Estimated by a model fitted to DFT

Formula & Theory & Remark & Result \\
\hline
NdGaO₃ (001) covered by HfB₂ (10-11) & ML-estimated r2SCAN+rVV10 & this method failed a lab check: work of separation & work of separation per unit area 2.39 J m-2 \\
TiAlN₂ (001) [rock salt (100)] covered by NdGa₂ (10-12) & ML-estimated r2SCAN+rVV10 & - & work of separation per unit area 1.88 J m-2 \\
YbSi₂ (11-21) covered by Co₂FeAl (100) & ML-estimated r2SCAN+rVV10 & - & work of separation per unit area 4.28 J m-2 \\
Pm-3m NdHg(111) on P-6m2 MoP(0001) & ML-estimated r2SCAN+rVV10 & - & work of separation per unit area 3.35 J m-2 \\
SrMoO₄ (001) covered by ZnSiAs₂ (100) & ML-estimated r2SCAN+rVV10 & - & work of separation per unit area 0.33 J m-2 \\
OsAs₂ (010) covered by YCrO₃ (001) & ML-estimated r2SCAN+rVV10 & - & work of separation per unit area 1.58 J m-2 \\
WB₂ (0001) covered by TmTl (111) & ML-estimated r2SCAN+rVV10 & - & work of separation per unit area 3.3 J m-2 \\
YPt₂ (110) covered by TiAl₃ (112) & ML-estimated r2SCAN+rVV10 & - & work of separation per unit area 3.42 J m-2 \\
NaBiO₃ (0001) covered by GaPO₄ (0001) & ML-estimated r2SCAN+rVV10 & - & work of separation per unit area 0.51 J m-2 \\
Pm-3m TbZn(110) on Fm-3m Ag(100) & ML-estimated r2SCAN+rVV10 & - & work of separation per unit area 2.21 J m-2 \\
Ti (0001) covered by Zr₅Si₃ (0001) & ML-estimated r2SCAN+rVV10 & - & work of separation per unit area 4.11 J m-2 \\
CdTe (100) covered by V₃Si (100) & ML-estimated r2SCAN+rVV10 & this method failed a lab check: work of separation & work of separation per unit area 1.99 J m-2 \\
P21/m Ir4Si5(10-1) on Pm-3n Mo3Ga(111) & ML-estimated r2SCAN+rVV10 & - & work of separation per unit area 4.22 J m-2 \\
Ag₂F (10-10) covered by PaAs (100) & ML-estimated r2SCAN+rVV10 & - & work of separation per unit area 2.5 J m-2 \\
ZrGe₂ (010) covered by Pt₂Si (100) & ML-estimated r2SCAN+rVV10 & - & work of separation per unit area 3.09 J m-2 \\
PaIr₃ (110) covered by Nb₅Se₄ (110) & ML-estimated r2SCAN+rVV10 & - & work of separation per unit area 2.65 J m-2 \\
PdGa (100) covered by TiSe (10-10) & ML-estimated r2SCAN+rVV10 & - & work of separation per unit area 1.22 J m-2 \\
ζ-Fe2N-type V₂C (111)–La (001) interface & ML-estimated r2SCAN+rVV10 & this method has passed no lab check, and failed one on pairs that react & interface separation energy 2.86 J m-2 \\
TaP (001) covered by Re (0001) & ML-estimated r2SCAN+rVV10 & - & work of separation per unit area 5.38 J m-2 \\
WSe₂ (0001) covered by AgScSe₂ (0001) & ML-estimated r2SCAN+rVV10 & - & work of separation per unit area 0.6 J m-2 \\
P4/mmm FePd(001) on Cmcm BaPdS2(010) & ML-estimated r2SCAN+rVV10 & this method failed a lab check: work of separation & work of separation per unit area 1.75 J m-2 \\
Ga₂Te₅ (100) covered by Mo (110) & ML-estimated r2SCAN+rVV10 & this method failed a lab check: work of separation & work of separation per unit area 2.47 J m-2 \\
ThTe (110) covered by Nb₃S₄ (10-10) & ML-estimated r2SCAN+rVV10 & - & work of separation per unit area 1.64 J m-2 \\
ZrS₂ (0001) covered by TaO₂ (110) & ML-estimated r2SCAN+rVV10 & this method failed a lab check: work of separation & work of separation per unit area 0.49 J m-2 \\
Pnma PdSi(101) on P41212 SiO2(101) & ML-estimated r2SCAN+rVV10 & this method failed a lab check: work of separation & work of separation per unit area 2.02 J m-2 \\
hexagonal GaN (10-10) covered by BeO (0001)A & ML-estimated r2SCAN+rVV10 & - & work of separation per unit area 1.65 J m-2 \\
Sn (110) covered by Pd₃Te₂ (110) & ML-estimated r2SCAN+rVV10 & - & work of separation per unit area 1.74 J m-2 \\
Ni (111) covered by Zr₂Se (010) & ML-estimated r2SCAN+rVV10 & - & work of separation per unit area 3.76 J m-2 \\
Ba₄Sb₂O (001) covered by NdGaO₃ (001) & ML-estimated r2SCAN+rVV10 & - & work of separation per unit area 0.94 J m-2 \\
rock salt-type ZrC (001)–Cr (110) interface & ML-estimated r2SCAN+rVV10 & this method has passed no lab check, and failed one on pairs that react & interface separation energy 3.28 J m-2 \\
WTe₂ (001) covered by FePt (001) & ML-estimated r2SCAN+rVV10 & - & work of separation per unit area 1.44 J m-2 \\
molybdenum disilicide-type WSi₂ (101)–Nb (110) interface & ML-estimated r2SCAN+rVV10 & this method has passed no lab check, and failed one on pairs that react & interface separation energy 4.19 J m-2 \\